According to ML-HSE, tetragonal Mg30TeAlO32 (space group P4/mmm, tetragonal) has a predicted band gap of 1.2 eV. According to ML-r2SCAN+U, monoclinic La4Th2Sn2MoW7O28 (space group C2/m, monoclinic) has a formation energy of -2.7 eV/atom. At the ML-r2SCAN+rVV10 level, triclinic C22H26N4O4 (space group P-1, triclinic) shows a hole mass of 9 m_e. According to ML-r²SCAN, La2Zn3Ga2 (space group C2/m) has a formation energy of -0.5 eV/atom. At the ML-r2SCAN+rVV10 level, AgCd2GaS4 (space group C2/c) shows a formation energy of -0.7 eV/atom. At the ML-r2SCAN+U level, MgMnCo2O6 (space group P63/m) shows an electron effective mass of 4 m_e. According to ML-r²SCAN, a dilute V solute in Sr (space group Fm-3m) has a heat of solution from its element of 1.6 eV. According to ML-r2SCAN+rVV10, Pd(111) on HfN(110) (rock salt structure) (remark: this method failed a lab check) has a work of separation of 4.2 J/m². According to ML-r²SCAN, a-Si-Al-O (cation ratio Si:Al = 89:11) (remark: a learned potential made the glass) has a formation energy of -2.9 eV/atom. According to ML-r²SCAN, Nb2Al3Ga6Cu39 (space group I4/mmm) has a shear modulus of 54 GPa. At the ML-r2SCAN+rVV10 level, CdHf2O4·3H2O (space group P-1) shows a hole mass of 4 m_e. According to ML-r²SCAN, the Na impurity in Al at T = 550 K has a free energy of segregation to grain boundaries of -0.8 eV. According to ML-r²SCAN, WIr on AlN(10-10) has an interface energy of 3.0 J/m². According to ML-r²SCAN, trigonal W2MoTe6 (space group P3m1, trigonal) has an electronic permittivity of 14. According to ML-r2SCAN+rVV10 with HSE06 band edges, the NbC(100)/monolayer WS2 junction (remark: this method failed a lab check) has an electron barrier of 0.2 eV. According to ML-r2SCAN+rVV10 with HSE06 band edges, a missing Nb atom in orthorhombic Nb2AsS10 (space group P2_12_12, orthorhombic) (in the growth that favours it most) (remark: further charges may be stable) has a formation energy with Fermi level in mid gap of 1.5 eV. At the ML-HSE06 + spin-orbit coupling level, the In0.3125Ga0.6875As0.75Sb0.25/In0.75Al0.25As0.25P0.75 heterojunction, strained to InP (110) (remark: this method failed a lab check) shows an electron barrier from the first layer into the second of 0.3 eV. At the ML-r2SCAN+rVV10 with HSE06 band edges level, monoclinic Nb2O5(100) covered by trigonal La2O3(0001) shows a valence offset (film less substrate) of 0.6 eV. At the ML-GGA-PBEsol level, tetragonal SrMg2Zn9 (space group I4_1/amd, tetragonal) shows a bulk modulus of 70 GPa. According to ML-r2SCAN+rVV10, C2/c Ta2O5(100) on P21/c SrNb2O6(010) (remark: this method failed a lab check) has a work of separation of 1.8 J/m². At the ML-r2SCAN with hybrid band edges level, amorphous Zr0.6Al0.4S1.1N0.47 on GaN (remark: a learned potential made the glass; this method failed a lab check) shows an electron barrier of 0.7 eV. At the ML-r2SCAN with hybrid band edges level, an amorphous Y0.9Sb0.1O1.6 gate dielectric on monolayer MoSe2 (remark: a learned potential made the glass; this method failed a lab check) shows an electron barrier of 2.7 eV. At the ML-HSE06 + spin-orbit coupling level, the InxGa1−xN (x = 0.125)/InxGa1−xN (x = 0.0625) heterojunction, strained to AlN (10−10) (remark: this method failed a lab check) shows an electron barrier from the first layer into the second of 0.2 eV. According to ML-r²SCAN, Ba and Zr on each other's sites in Ba3Ca6YZr3Rh2 (space group Pmm2) (charge: 0) has an energy to exchange two nearby atoms of 1.0 eV. At the ML-r2SCAN on a learned potential's paths level, migration of the Ag vacancy in trigonal MgAg8SnGe (space group P-31m, trigonal) (path: the easiest) shows a migration barrier of 0.3 eV. According to ML-r²SCAN, BaThS3 (space group Pnma) has a shear modulus of 25 GPa. According to ML-HSE, Se substituting for As in orthorhombic As2O5 (remark: further charges may be stable) has a transition level above valence band (+1/0) of 3.0 eV. According to ML-r²SCAN, Pb3Ga on amorphous Al2O3 (remark: a learned potential made the glass) has a unrelaxed work of separation of 0.3 J/m². According to ML-r²SCAN, the (001) surface of tetragonal SrCo2Si2 (space group I4/mmm, tetragonal) has an adsorption energy of OH by r2SCAN of -1.8 eV. According to ML-r²SCAN, hexagonal Ca3C3Se (space group P-6m2, hexagonal) has a hole mass of 0.8 m_e. According to an ML model of a dielectric-dependent hybrid + spin-orbit coupling, the LaAlxSc1−xO3 (x = 0.5)/KNbO3 heterojunction, strained to PrScO3 (001) (remark: this method failed a lab check) has a hole barrier from the first layer into the second of -0.2 eV. According to ML-GGA-PBEsol, orthorhombic Ca2SnN2 (space group Cmce, orthorhombic) has a shear modulus of 50 GPa.